Predictions of a model fitted to DFT for possibly hypothetical materials (not simulated directly)

Calculations on a neutral In vacancy in InAl3P4 in P-43m (In-rich) with ML-r2SCAN yield a formation energy of 4.85 eV.

With ML-r2SCAN, we obtain for a neutral vacant F site in Al7KSi2F30 in R-3m, #166 (under fluorine-rich conditions) a formation energy of 6.55 eV.

With ML-r2SCAN+rVV10, we obtain for a neutral vacant Se site in FeGaCsSe4 in R3, #146 (under selenium-rich conditions) a formation energy of 0.78 eV.

With ML-r2SCAN, we obtain for a neutral vacant O site in Ta3SbO20As4 in P2_1, #4 (under oxygen-rich conditions) a formation energy of 1.98 eV.

Calculations on a neutral vacant Sr site in Th2Sr2Sb2OF2 in I4/mmm, #139 (under strontium-rich conditions) with ML-r2SCAN yield a formation energy of 1.81 eV.

Calculations on a neutral Sr vacancy in Sr3Au4Ga2 in C2/m (Sr-rich) with ML-r2SCAN yield a formation energy of 2.73 eV.

Calculations on a neutral vacant O site in TaTiKO5 in Pnma, #62 (under oxygen-rich conditions) with ML-r2SCAN yield a formation energy of 5.75 eV.

Calculations on a neutral vacant O site in V3H4Se3O6F2 in Cc, #9 (under oxygen-rich conditions) with ML-r2SCAN+U yield a formation energy of 3.84 eV.

With ML-r2SCAN+rVV10, we obtain for a neutral vacant In site in InAc2Te in Cmcm, #63 (under indium-rich conditions) a formation energy of 2.33 eV.

With ML-r2SCAN, we obtain for a neutral vacant Zr site in ZrVMn2 in Fm-3m, #225 (under zirconium-rich conditions) a formation energy of 2.51 eV.

Calculations on a neutral vacant Hf site in Pd2HfCa2Ba3 in R3m, #160 (under hafnium-rich conditions) with ML-r2SCAN yield a formation energy of 1.33 eV.

Calculations on a neutral vacant S site in LiPH2S2 in C2/m, #12 (under sulfur-rich conditions) with ML-r2SCAN yield a formation energy of 1.31 eV.

With ML-r2SCAN, we obtain for a neutral vacant Pt site in Pt5Zn2Ge in Pbam, #55 (under platinum-rich conditions) a formation energy of 0.94 eV.

Calculations on a neutral S vacancy in Mg2InSbS6 in R3 (S-rich) with ML-r2SCAN yield a formation energy of 1.36 eV.

With ML-r2SCAN+rVV10, we obtain for a neutral Se vacancy in Bi2TeSe5 in Cmcm (Se-rich) a formation energy of 0.52 eV.

Calculations on a neutral vacant Te site in Ag3KTe2 in P-1, #2 (under tellurium-rich conditions) with ML-r2SCAN yield a formation energy of 1.69 eV.

With ML-r2SCAN+rVV10, we obtain for a neutral vacant Se site in InZn2AgSe4 in I-42m, #121 (under selenium-rich conditions) a formation energy of 2.54 eV.

Calculations on a neutral vacant Zn site in Zn4La4Si2Te9 in Pbam, #55 (under zinc-rich conditions) with ML-r2SCAN+rVV10 yield a formation energy of 0.50 eV.

Calculations on a neutral Mn vacancy in EuMn4F13 in Cmc21 (Mn-rich) with ML-r2SCAN+U yield a formation energy of 5.91 eV.

Calculations on a neutral vacant Cu site in PbCuS2 in Pmna, #53 (under copper-rich conditions) with ML-r2SCAN yield a formation energy of 1.09 eV.

Calculations on a neutral vacant Ni site in Zr2NiN2 in I4/mmm, #139 (under nickel-rich conditions) with ML-r2SCAN yield a formation energy of 0.91 eV.

With ML-r2SCAN, we obtain for a neutral vacant O site in ZnErRbO3 in Cmcm, #63 (under oxygen-rich conditions) a formation energy of 4.86 eV.

With ML-r2SCAN, we obtain for a neutral Hf vacancy in Hf5TaC6 in C2/c (Hf-rich) a formation energy of 7.98 eV.

With ML-r2SCAN, we obtain for a neutral vacant O site in Ti8Rb3O8N4 in R32, #155 (under oxygen-rich conditions) a formation energy of 6.06 eV.

Calculations on a neutral vacant Si site in GaIr4Y2Si3 in P-4m2, #115 (under silicon-rich conditions) with ML-r2SCAN yield a formation energy of 2.67 eV.

With ML-r2SCAN+rVV10, we obtain for a neutral vacant Se site in CdAg2SiTeSe3 in Cm, #8 (under selenium-rich conditions) a formation energy of 1.94 eV.

Calculations on a neutral vacant P site in Ag4CaP2 in Cmmm, #65 (under phosphorus-rich conditions) with ML-r2SCAN+rVV10 yield a formation energy of 1.51 eV.

Calculations on a neutral vacant Bi site in NbTi3Sc4BiO16 in P-1, #2 (under bismuth-rich conditions) with ML-r2SCAN yield a formation energy of 4.90 eV.

With ML-r2SCAN, we obtain for a neutral vacant N site in VNb2N3 in P-62m, #189 (under nitrogen-rich conditions) a formation energy of 3.07 eV.

Calculations on a neutral vacant Sc site in BiSc in Pm-3m, #221 (under scandium-rich conditions) with ML-r2SCAN yield a formation energy of 0.82 eV.

Calculations on a neutral Au vacancy in CuAuTe in C2/m (Au-rich) with ML-r2SCAN yield a formation energy of 0.39 eV.

With ML-r2SCAN+rVV10, we obtain for a neutral Te vacancy in Sc5SbTe4 in I4/m (Te-rich) a formation energy of 3.63 eV.